A neutral missing magnesium atom in MgTi3 (Pm-3m) was studied in ML-DFT (r2SCAN), where its change in net spin moment caused by a single vacancy equals 0.023 Bohr magnetons.